Approximate values: calculated results with some random noise added.

For a system consisting of the NiPS3(001)/Nb2O5(100) interface, the approximate r²SCAN+rVV10 work of separation is 0.3 J/m².
Note that the approximate hybrid DFT (HSE06) transition level above valence band (0/-1) for a complex of a native O interstitial and Zr replacing Si in α-quartz O2Si (P3221, trigonal) is about 3.68 eV.
Approximate DFT (r2SCAN) puts the migration barrier (within the (0 0 1) plane) for diffusion of the S_O-V_O complex in wurtzite BeO (q = 0) (remark: At the highest saddle the closed shell isn't the lowest electronic state) at 5.16 eV.
For a complex of a missing Si atom and C replacing Si in beta-N4Si3 (P63/m, hexagonal) (remark: C_Si–v_Si(+2) can rearrange into a lower defect; the host may rearrange around C_Si–v_Si(+2); C_Si–v_Si(+1) can rearrange into a lower defect; the host may rearrange around C_Si–v_Si(+1); C_Si–v_Si can rearrange into a lower defect), approximate hybrid DFT (HSE06) gives the transition level above valence band (+2/+1) as -0.2 eV.
Result for a complex of Mg replacing Hf and Mg replacing Hf in monoclinic HfO2 (P21/c, monoclinic) (remark: the host may rearrange around Mg_Hf–Mg_Hf(-1)), approximate PBE0 level, transition level above valence band (-1/-2): 1.74 eV.
Property: migration barrier (in all three dimensions); system: diffusion of interstitial Sb in diamond-cubic C (q = 0, unpaired electrons: 1); approximate hybrid DFT (HSE06) value: about 5.29 eV.
Next is Ni solute in Mo at 550 K, where approximate DFT (r2SCAN) puts the segregation energy at the deepest site at -1.78 eV.
Turning to WO3(−101) covered by Ag(111), the approximate r²SCAN+rVV10 with HSE06 band edges electron barrier amounts to 0.31 eV.
At the approximate DFT (r2SCAN) level, the lowest energy found relative to the nearest pair (charge -1, 4.01 Å apart) for C on O's site next to Cl on O's site in β-Ga2O3 (C2/m) is about 0.49 eV.
The approximate DFT (r2SCAN) migration barrier (in all three dimensions) for Pt migration by the interstitial mechanism in SiC (F-43m, 3C, charge +2) is 2.35 eV.
